# Neural-network predictions for known or invented materials (not simulated directly)

formula, symmetry, case, functional, remark, result
Si0.03125Ge0.875Sn0.09375/Si0.6875Ge0.3125 on Ge(110), -, -, ML-HSE06+SOC, this method failed a lab check, conduction band discontinuity ΔEc (positive if higher in Si0.6875Ge0.3125) -0.15 eV
Y2MgSe3, "I4/mmm, tetragonal", -, ML-DFT-r2SCAN, -, ħω_p 3.77 eV
Y8SnSb3Te4, R-3m, -, ML-r²SCAN+rVV10, -, estimated bandgap energy 0.00 eV
cubic PbSe(111) with a trigonal BiPO4(10-10) overlayer, -, -, ML-r²SCAN+rVV10, this method failed a lab check, work of separation per unit area 0.33 J/m2
Cu4NiGa3Te8, "P-4, tetragonal", -, ML-DFT-r2SCAN, -, estimated bandgap energy 0.00 eV
"film of hexagonal CuAlO2(11-20) on cubic PbTiO3(110), coincidence cell 2", -, -, ML-r²SCAN+rVV10 with HSE06 band edges, -, valence band discontinuity ΔEv (positive if higher in CuAlO2) 1.14 eV
Ba4Mg2NdKHf8O24, "Pmm2, orthorhombic", -, ML-DFT-r2SCAN, -, "isotropic average of the lattice thermal conductivity tensor at 300 K without isotopic disorder (phonon Boltzmann equation, r2SCAN meta-GGA) 3.3 W/(m K)"
Sb, R-3m, dilute Ta solute, ML-r²SCAN+rVV10, -, enthalpy of solution from the pure element 2.27 eV
In39Ge6As5Se50 glass, -, -, ML-r²SCAN+rVV10, a learned potential made the glass, tensile modulus 36.4 GPa
non-crystalline Cu65Au20La15, -, -, ML-DFT-r2SCAN, a learned potential made the glass, density ρ 10.04 g cm⁻³
BaBiVO5(010) surface, "P-1, triclinic", from the bulk band edges, ML-DFT-r2SCAN, -, ionisation energy 6.67 eV
Sr2PbTiO6(310) surface, "P4mm, tetragonal", -, ML-DFT-r2SCAN, -, E_surf 1.09 J/m2
(ZrO2)0.536(HfO2)0.372(Al2O3)0.093 glass, -, -, ML-DFT-r2SCAN, a learned potential made the glass, static k value 19.8
LuSc7Hg4Se14O2, "P4mm, tetragonal", -, ML-DFT-HSE06, -, clamped-ion dielectric permittivity ε(∞) 8.1
Y2NiSiO6(110) surface, "P21, monoclinic", -, ML-r²SCAN+U, -, E_surf 1.33 J/m2
Al4SiNi2GeO12, Aea2, at 300 K, ML-r²SCAN+U, -, κL (isotopically pure) 17.8 W/(m K)
ZnMn2O8, "P-3, trigonal", -, ML-DFT-HSE06, -, estimated bandgap energy 2.83 eV
BaSnSb2(112) surface, "I4/mcm, tetragonal", -, ML-r²SCAN+rVV10, -, E_surf 0.58 J/m2
La0.46Si0.46Y0.08O1.483N0.165 glass, -, -, ML-DFT-r2SCAN, a learned potential made the glass, formation energy per atom (ΔEf) -3.21 eV atom⁻¹
HfRu2IrB, "P4/mmm, tetragonal", -, ML-DFT-r2SCAN, -, ħω_p 3.85 eV
Ra2Mg13V3PoO21, "C2/m, monoclinic", -, ML-r²SCAN+U and HSE06, -, clamped-ion dielectric permittivity ε(∞) 3.98
LaSc0.25Al0.75O3/KTaO3 heterojunction on NaTaO3(001), -, -, an ML model of a dielectric-dependent hybrid+SOC, this method failed a lab check, valence band discontinuity ΔEv (positive if higher in LaAl0.75Sc0.25O3) 0.24 eV
MgGa2SiS7(11-1) surface, "Cm, monoclinic", -, ML-r²SCAN+rVV10, -, E_surf 0.35 J/m2
YCoC2, Cc, "Co and Y on each other's sites, charge: 0", ML-DFT-r2SCAN, -, swap energy ΔE_swap for two nearby atoms 7.32 eV
Y6Sn3TeS2, C2/m, -, ML-DFT-HSE06, -, estimated bandgap energy 0.00 eV
CaGe0.5Zr0.5O3/PbZrO3 heterojunction on LaAlO3(001), -, -, an ML model of a dielectric-dependent hybrid+SOC, this method failed a lab check, conduction band discontinuity ΔEc (positive if higher in PbZrO3) -1.98 eV
(SiO2)0.964(Y2O3)0.036 glass, -, -, ML-DFT-r2SCAN, a learned potential made the glass, estimated Eg (with band tails) 5.12 eV
K3Mo8Rh12, "C2/m, monoclinic", -, ML-DFT-r2SCAN, -, estimated bandgap energy 0.00 eV
film of Tl(0001) on TiO2-terminated BaTiO3(001), -, -, ML-r²SCAN+rVV10 with HSE06 band edges, -, n-SBH -0.03 eV
Te2Mo6SeS18, R-3m, -, ML-DFT-HSE06, -, clamped-ion dielectric permittivity ε(∞) 10.1
Ga36As29Se35 glass, -, -, ML-r²SCAN with HSE06's shift, a learned potential made the glass; this method failed a lab check, estimated optical band gap (Tauc) 1.37 eV
Ca4TeSe3, "Fm-3m, cubic", -, ML-DFT-r2SCAN, -, average linear thermal expansivity at T = 300 K 14.2 10⁻⁶/K